Estimates, from a fitted model

For each compound: ML-estimated thermal conductivity [W/(m K)]; ML-estimated formation enthalpy [eV per atom]; ML-estimated volume modulus [gigapascals]
Bi2O10Sn2W 1.97 -1.77 112
Sc6Zr2Ge6O25 3.70 -3.01 201
EuSc2Se4 1.38 -2.03 65
F2I2O7Sr 1.27 -1.21 37.2
BiAuSeCl2 0.58 -0.57 35.0
CaSb3 9.7 -0.51 37.8
WCl4 (tungsten chloride) 3.70 -0.94 19.0
orthorhombic Sr3Ir1.8Pd0.2O7 (strontium iridium palladium oxide) [Ccce, orthorhombic] 2.68 -2.10 142
Sb15.36Y0.64Se21S3 0.75 -0.32 31.2
cubic Cr0.6Sn1.4CuS4 (chromium tin copper sulfide) [Fd-3m, cubic] 1.16 -0.59 75
Ag2MgGe2F12 1.07 -2.51 42.4
K2RbBiCl6 (potassium rubidium bismuth chloride) 0.497 -1.73 15.0
VCo0.9SiNi0.1 7.3 -0.56 196
Gd3Ga0.99B0.01O6 3.00 -3.45 145
CrFe3Si 8.2 -0.20 201
Gd1.4Ho0.6Be2GeO7 3.10 -3.18 161
AlCaSeO 3.99 -2.36 64
Cs3TmS3 (cesium thulium sulfide) 0.66 -1.75 21.1
Cu0.68Ag0.3In0.3Ga0.7Te2 1.59 -0.33 44.7
Ca2.81Al2Fe0.19Si3H0.28O12 5.4 -3.33 160
GdAgO2 (gadolinium silver oxide) 4.71 -2.42 108
Hf3Ti3Sn2S16 (hafnium titanium tin sulfide) 2.29 -1.32 41.0
MgSiSb2 10.3 -0.15 51
EuAl2BiCl11 (europium aluminum bismuth chloride) 0.65 -1.80 16.7